Estimated by a model fitted to DFT

At the estimated r2SCAN level, the interstitial As atom with charge -1 in Cu2O (Pn-3m) (cuprite) shows a migration barrier of 0.64 eV.
At the estimated HSE06 level, migration of interstitial Fe in ZnTe (F-43m) (zinc-blende, charge 0) shows a migration barrier of 0.55 eV.
At the ML-r2SCAN level, the 0 state of interstitial Fe atoms in rhombohedral YOF shows a migration barrier of 1.24 eV.
At the estimated HSE06 level, Ca atom at an interstitial site [+2] in SiC (3C) shows a migration barrier of 2.07 eV.
At the estimated r2SCAN level, S on Se moving with a neighbouring V_Se in charge state +1 in ZnSe (zinc-blende) shows a rate-limiting migration barrier of 1.92 eV.
At the ML-r2SCAN level, migration of interstitial I in Ga2O3 (C2/m) (β-phase, charge -1) shows a rate-limiting migration barrier of 0.74 eV.
At the ML-predicted r2SCAN level, Pd migration by the interstitial mechanism in TiO2 (I41/amd) (anatase, charge +4) shows an activation energy for migration of 1.52 eV.
At the ML-estimated r2SCAN level, diffusing Bi interstitials with charge +1 in SiO2 (P3221) (α-quartz) shows a migration barrier of 0.48 eV.
At the ML-estimated HSE06 level, diffusing Bi interstitials, q = -1 in hexagonal La2O3 shows an energy barrier for diffusion (excluding formation) of 0.79 eV.
At the ML-predicted HSE06 level, Pd on interstitial sites carrying total charge +2 in ZnO (wurtzite) shows a migration energy of 1.04 eV.
According to ML-r2SCAN, Cd in interstitial configuration with charge +2 in GeO2 (P3121) (α-quartz) has a migration barrier of 0.31 eV.
At the ML-estimated HSE06 level, Cd migration by the interstitial mechanism in Si2N2O (Cmc21) (orthorhombic, charge +2) shows an activation energy for migration of 0.69 eV.
At the ML-predicted r2SCAN level, Ti migration by the interstitial mechanism in Ge (Fd-3m) (diamond-cubic, charge +4) shows a migration barrier of 1.27 eV.
According to ML-predicted HSE06, K on the In site paired with a In vacancy [-5] in InP (F-43m) (zinc-blende) has an energy barrier for diffusion (excluding formation) of 2.09 eV.
At the estimated HSE06 level, migration of interstitial Mn in ZrO2 (P42/nmc) (tetragonal, charge +1) shows an energy barrier for diffusion (excluding formation) of 1.94 eV.
According to ML-predicted r2SCAN, the +3 state of Au_int in Al2O3 (θ-phase) has a migration barrier of 1.16 eV.
According to ML-estimated r2SCAN, Si_N–V_N pair in ZrN (Fm-3m) (rock-salt) has a migration enthalpy of 4.18 eV.
According to ML-predicted r2SCAN, interstitial Br [-1] in LiTaO3 (rhombohedral) has a diffusion barrier of 1.13 eV.
At the ML-predicted r2SCAN level, interstitial C diffusion in ZrSiO4 (I41/amd) (zircon-type, charge -2) shows a migration enthalpy of 1.26 eV.
At the estimated r2SCAN level, the Re interstitial, q = +1 in monoclinic HfO2 shows a migration barrier of 3.16 eV.
At the surrogate r2SCAN level, the +3 state of Sc interstitial in β-Si3N4 shows a kinetic barrier to long-range diffusion of 0.29 eV.
According to surrogate r2SCAN, the +2 state of Co in interstitial configuration in MgO (Fm-3m) (rock-salt) has a migration energy of 0.67 eV.
At the ML-estimated r2SCAN level, migration of interstitial As in CaF2 (Fm-3m) (fluorite-type, charge +5) shows a diffusion barrier of 2.53 eV.
At the estimated r2SCAN level, interstitial H atoms in NiSi (orthorhombic) shows a migration barrier of 0.5 eV.
At the ML-predicted r2SCAN level, diffusing Co interstitials, q = +3 in hafnon, HfSiO4 shows a migration enthalpy of 1.01 eV.
At the ML-predicted r2SCAN level, the Zr interstitial with charge 0 in Si (diamond-cubic) shows a migration barrier of 2.21 eV.
At the ML-estimated r2SCAN level, vacancy-assisted Pd on Si sites (with V_Si) in CoSi2 (fluorite-type) shows an activation energy for migration of 1.74 eV.
According to ML-estimated r2SCAN, vacancy-mediated Ag diffusion in C (Fd-3m) (diamond-cubic, on C's site, paired with a vacancy of C, charge -1) has a migration barrier of 9.85 eV.
At the surrogate HSE06 level, diffusing Ge interstitials carrying total charge +2 in zinc-blende GaSb shows a migration barrier of 1.23 eV.
According to ML-estimated r2SCAN, interstitially diffusing Ta in charge state +3 in crystalline InGaZnO4, with Ga and Zn ordered in rows has a migration energy of 1.11 eV.
At the surrogate r2SCAN level, the La_Ti-V_Ti pair in TiSi2 (C54) shows a migration barrier of 4.02 eV.
According to estimated r2SCAN, Al_N–V_N pair in TiN (rock-salt) has a migration barrier of 3.79 eV.